ML estimates for real and hypothetical materials:

crystal; space group; system; theory; remark; result
calcium rhodium silicide (Ca2RhSi10); Pbam, No. 55; -; ML-r2SCAN meta-GGA; -; minimum unscreened plasma frequency 1.99 eV
chromium indium selenide (CrInSe3); Pnma, No. 62; (101) facet; ML-r2SCAN+rVV10; -; directionally averaged tensile surface stress 0.29 N/m
intermetallic TaCr2; I4/mmm, No. 139; -; ML-r2SCAN meta-GGA; -; ε2 at 0.75 eV excluding the intraband (Drude) term 22.7
strontium manganese zirconium oxide (Sr2MnZr2O8); C2/m, No. 12; T/K = 300; ML-r2SCAN+U; -; median lifetime of the phonons responsible for heat conduction 13.4 ps
CuPd(110)–MoO2(100) (tugarinovite structure) interface; -; -; ML-r2SCAN+rVV10; this method failed a lab check; contact angle 100 deg
B4C; R-3m, No. 166; P_C defect; ML-r2SCAN with HSE06 band edges; further charges may be stable; Ec − ε(+/0) 0.87 eV
Ti4LaAlC2; Pmc21; -; ML-r2SCAN meta-GGA; -; elastic modulus c13 59 GPa
CaLaVBO6; P1, No. 1; -; ML-r2SCAN+U; -; elastic modulus c13 101 GPa